Approximate values from a learned model for real and hypothetical materials

At the ML-RPBE level, a scheelite LuPO$_{4}$(001) slab shows a RPBE ΔE$_{ads}$(*C) of 4.80 eV.
According to ML-BEEF-vdW, on RPBE's structures, a Li$_{3}$Sr$_{2}$TaO$_{6}$(100) slab (C2/m) has a BEEF-vdW oxygen adsorption energy E$_{ads}$ of 2.05 eV.
According to ML-r2SCAN meta-GGA, a Hf$_{8}$Al$_{2}$BiC$_{4}$O(001) slab (P4/mmm) has a DFT-r2SCAN OOH adsorption energy of 3.47 eV.
At the ML-BEEF-vdW, on RPBE's structures level, a Hf$_{4}$Zr$_{19}$N$_{22}$(01$\bar{1}$2) slab (R3) shows a BEEF-vdW hydrogen adsorption energy E$_{ads}$ of -0.45 eV.
At the ML-r2SCAN meta-GGA level, a HfRuP(210) slab (Pnma) shows an adsorption energy E$_{ads}$ of F at the r2SCAN level of -1.99 eV.
According to an ML model of the study of adsorption in HSE06 (starting from r2SCAN's structures), the (100) surface of YMn3GaFe3Ge5 (I-4) has a HSE06 adsorption energy of COOH of -1.62 eV.
At the ML-RPBE level, a SrIr$_{2}$In$_{8}$(100) slab (Pbam) shows a ΔE_CO* (RPBE) of -1.54 eV.
At the ML-r2SCAN meta-GGA level, an Ag$_{4}$Sn(121) slab (I4/m) shows an adsorption energy E$_{ads}$ of O at the r2SCAN level of 1.37 eV.
According to an ML model of the study of adsorption in HSE06 (starting from r2SCAN's structures), an InPt(110) slab (Cmcm) has a HSE06 adsorption energy of OH of 0.41 eV.
According to ML-r2SCAN meta-GGA, a BaSrAl(110) slab (Cmcm) has an adsorption energy E$_{ads}$ of F at the r2SCAN level of -2.99 eV.
At the ML model of the study of adsorption in HSE06+D4 (starting from r2SCAN's structures) level, a NiAuSe$_{4}$(001) slab (P2/m) shows an adsorption energy E$_{ads}$ of CH$_{3}$ calculated using HSE06 with the D4 dispersion correction of 0.84 eV.
According to ML-RPBE, a Sc$_{2}$MnSi$_{2}$(20$\bar{1}$) slab (C2/m) has a RPBE ΔE$_{ads}$(*O) of -1.55 eV.
At the ML-RPBE level, the (111) surface of CaYPO4 (Cmcm) shows a ΔE_NH$_{3}$* (RPBE) of -0.86 eV.
According to ML-RPBE, a Mn$_{5}$Mg$_{3}$Ga$_{2}$(511) slab (Cmmm) has a RPBE ΔE$_{ads}$(*H) of -0.52 eV.
According to an ML model of the study of adsorption in HSE06+D4 (starting from r2SCAN+rVV10's structures), the (001) surface of BaSnO2 (Pmmn) has an adsorption energy E$_{ads}$ of CO calculated using HSE06 with the D4 dispersion correction of -0.32 eV.
According to ML-RPBE, a Zr$_{4}$CSe$_{5}$(100) slab (C2/m) has a ΔE_COOH* (RPBE) of -0.27 eV.
According to ML-RPBE, the (001) surface of Ti2Cu (I4/mmm) has a RPBE ΔE$_{ads}$(*S) of -3.52 eV.
At the ML-r2SCAN meta-GGA level, the (111) surface of ScPd3 (Pm-3m) shows an adsorption energy E$_{ads}$ of Cl at the r2SCAN level of -1.94 eV.
According to an ML model of the study of adsorption in HSE06 (starting from r2SCAN's structures), the (001) surface of GaMn2GeN (Cmcm) has a ΔE_H* (HSE06) of -0.43 eV.
At the ML-RPBE level, the (001) surface of ZrPdAu4 (C2/m) shows a RPBE ΔE$_{ads}$(*N) of 1.91 eV.
According to ML-r2SCAN meta-GGA, a Nb$_{2}$FeReSn$_{4}$Au$_{3}$(10$\bar{1}$0) slab (P6$_{3}$mc) has an adsorption energy E$_{ads}$ of F at the r2SCAN level of -1.54 eV.
According to an ML model of the study of adsorption in HSE06 (starting from r2SCAN's structures), a SiZrO$_{4}$(11$\bar{1}$) slab (P2/c) has a ΔE_F* (HSE06) of 1.44 eV.
At the ML-RPBE level, a Ni$_{7}$Pd$_{3}$(11$\bar{2}$) slab (C2/m) shows a ΔE_CO* (RPBE) of -1.49 eV.
At the ML-RPBE level, a Ge$_{3}$O$_{7}$(112) slab (I4/mmm) shows a RPBE ΔE$_{ads}$(*H) of -1.38 eV.
At the ML-r2SCAN meta-GGA level, a Fe$_{8}$Ni$_{10}$Ge$_{5}$(001) slab (Pmmn) shows an adsorption energy E$_{ads}$ of O at the r2SCAN level of -0.06 eV.
According to an ML model of the study of adsorption in HSE06+D4 (starting from r2SCAN's structures), the (11-20) surface of MgInAsTe (R3m) has an E$_{ads}$(H) from HSE06+D4 of 0.54 eV.
According to ML-RPBE, a NiAl(110) slab (Pm$\bar{3}$m) has a RPBE ΔE$_{ads}$(*H) of -0.22 eV.
At the ML-RPBE level, a Hf$_{2}$Rh$_{5}$As(010) slab (Pbam) shows a RPBE ΔE$_{ads}$(*H) of -0.60 eV.
At the ML-RPBE level, a SrLa$_{2}$Ir(11$\bar{2}$0) slab (R$\bar{3}$m) shows a RPBE ΔE$_{ads}$(*N) of -1.22 eV.
According to ML-RPBE, a NiS(0001) slab (R$\bar{3}$m) has a RPBE ΔE$_{ads}$(*N) of 2.06 eV.
According to ML-RPBE, a GaLa$_{4}$Pt$_{4}$(110) slab (I4/m) has a RPBE ΔE$_{ads}$(*C) of 2.97 eV.
At the ML-RPBE level, the (111) surface of Co2Al9 (P21/c) shows a RPBE ΔE$_{ads}$(*O) of -1.73 eV.